Estimated by a model fitted to DFT

At the estimated HSE06 level, the Ca-on-Si substitution immediately neighbouring the B_Si substitutional defect in Si2N2O (Cmc21) shows a fixed-charge binding energy for B_Si(0) + Ca_Si(0) → B_Si–Ca_Si(0) of 1.67 eV.

At the ML-predicted HSE06 level, the first-neighbour pair formed by the Nb_Hf substitutional defect and one Br atom in place of a host O atom in monoclinic HfO2 shows a binding energy of the complex formed via Br_O(+3) + Nb_Hf(+1) → Br_O–Nb_Hf(+4) of -0.53 eV.

At the estimated HSE06 level, P on the C sublattice as a nearest neighbour of substitutional Bi on the Si site in 4H-SiC (P63mc) (remark: shallow levels aren't counted) shows a transition level above valence band (+2/0) of 1.8 eV.

According to surrogate HSE06, a nearest-neighbor pair of Zn substituting for Zr and La at a Zr site in monoclinic ZrO2 (P21/c) has a reaction energy gain for La_Zr(0) + Zn_Zr(+1) → La_Zr–Zn_Zr(+1) of 1.23 eV.

At the ML-predicted HSE06 level, C substituting for N paired with a Fe atom at an interstitial site in wurtzite GaN (remark: shallow levels aren't counted) shows a +2/+1 ionization level above the VBM of 0.66 eV.

At the ML-HSE06 level, a Be atom occupying a Zn site paired with O in place of one S atom in cubic ZnS shows a binding energy (positive if they attract) (Be_Zn(+1) + O_S(0) → Be_Zn–O_S(+1)) of 0.29 eV.

According to ML-HSE06, a single Cl atom replacing O paired with Se occupying one O site at nearest-neighbour distance in bixbyite In2O3 (remark: shallow levels aren't counted) has an energy of the +5/+3 transition below the conduction band bottom of 2.17 eV.

According to estimated HSE06, interstitial Ga diffusion in CaF2 (Fm-3m) (fluorite-type, charge +3) has a long-range migration barrier of 1.81 eV.

At the estimated HSE06 level, a single As atom replacing O immediately neighbouring an interstitial Cl atom in rutile GeO2 (P42/mnm) (remark: shallow levels aren't counted) shows a transition level above valence band (+1/0) of 1.87 eV.

At the ML-predicted HSE06 level, Cl_N–V_N pair [-1] in BN (hexagonal) shows a hopping barrier for long-range diffusion of 5.95 eV.

At the ML-HSE06 level, rhenium at a molybdenum site next to a fluorine atom at an interstitial site in 2H-MoS2 (P63/mmc) shows a binding energy with pair and constituents neutral of 1.35 eV.

At the estimated HSE06 level, the nearest-neighbour configuration of Ga at a site normally held by Al and a single As atom replacing Al in α-Al2O3 (remark: shallow levels aren't counted) shows a ε(0/-2) above the valence band maximum of 5.99 eV.

According to ML-estimated HSE06, the 1NN complex of O at an interstitial site with Zn occupying one Ga site in beta-Ga2O3 (C2/m) has a complex binding energy with E_F at the host's own trapped hole's level of 0.43 eV.

According to ML-HSE06, Be on Ge's site next to Hf on Ge's site in diamond-cubic Ge has a binding energy evaluated at the conduction band's bottom of 0.13 eV.

According to ML-predicted HSE06, a Ca_La substitution paired with interstitial Na in rhombohedral perovskite LaAlO3 has a fixed-charge binding energy (q = +2) of 0.22 eV.

According to ML-predicted HSE06, Ca on Zn's site next to interstitial Na in zinc-blende ZnTe has a charge-neutral pair binding energy of 0.14 eV.